Surrogate-model predictions for possibly hypothetical materials:

ML-r2SCAN meta-GGA predicts that BaRuZn2Ga (P4/mmm) has a D(E_F) of 0.406 per eV per atom.

ML-r2SCAN meta-GGA gives ErCd3 (Pmmn) a D(E_F) of 0.416 per eV per atom.

ML-r2SCAN meta-GGA predicts that Hf3TiZn8 (P3m1) has a D(E_F) of 0.398 per eV per atom.

ML-r2SCAN meta-GGA gives ScGa (Pm-3m) a D(E_F) of 0.407 per eV per atom.

ML-r2SCAN meta-GGA gives Hf3Al3VFe8Cu3 (Pc) a D(E_F) of 0.555 per eV per atom.

ML-r2SCAN meta-GGA gives Ba4AlZn3 (P4/mmm) a D(E_F) of 0.684 per eV per atom.

ML-r2SCAN meta-GGA predicts that Y5Cu2Si2 (Cmce) has a D(E_F) of 0.77 per eV per atom.

ML-r2SCAN meta-GGA gives NbVAs4 (Cm) a D(E_F) of 0.087 per eV per atom.

ML-r2SCAN meta-GGA predicts that Ni2CoS6 (Pbca) has a D(E_F) of 0.169 per eV per atom.

ML-r2SCAN meta-GGA predicts that Zr2TiMg (P4/mmm) has a D(E_F) of 0.86 per eV per atom.

ML-r2SCAN meta-GGA gives Y2Ga5Ge3 (P-4m2) a D(E_F) of 0.331 per eV per atom.

ML-r2SCAN meta-GGA gives MnNbRhPt (Pmmm) a D(E_F) of 0.581 per eV per atom.

ML-r²SCAN+rVV10 predicts that BiNi2Se2 (R-3m) has a D(E_F) of 0.556 per eV per atom.

ML-r2SCAN meta-GGA predicts that Ti8PtSi2Sb4 (I-42m) has a D(E_F) of 0.75 per eV per atom.

ML-r²SCAN+rVV10 predicts that Ba5As3 (C2/m) has a D(E_F) of 0.139 per eV per atom.

ML-r2SCAN meta-GGA gives YSc3Ti16Al12 (P4/mmm) a D(E_F) of 0.74 per eV per atom.

ML-r2SCAN meta-GGA predicts that HfTiPtRh (F-43m) has a D(E_F) of 0.99 per eV per atom.

ML-r2SCAN meta-GGA predicts that SrYSi12 (P4/mmm) has a D(E_F) of 0.299 per eV per atom.

ML-r2SCAN meta-GGA gives TbScAl4 (Pmma) a D(E_F) of 0.401 per eV per atom.

ML-r2SCAN meta-GGA gives PdAgAuSn2 (P4/nmm) a D(E_F) of 0.325 per eV per atom.

ML-r2SCAN meta-GGA predicts that La6Ru5Ir (Immm) has a D(E_F) of 0.498 per eV per atom.

ML-r2SCAN meta-GGA predicts that Nb5PtW10B4 (P4/m) has a D(E_F) of 0.400 per eV per atom.

ML-r²SCAN+rVV10 gives K2HfTe2Cl (P-3m1) a D(E_F) of 0.357 per eV per atom.

ML-r2SCAN meta-GGA gives LaCu5 (F-43m) a D(E_F) of 0.480 per eV per atom.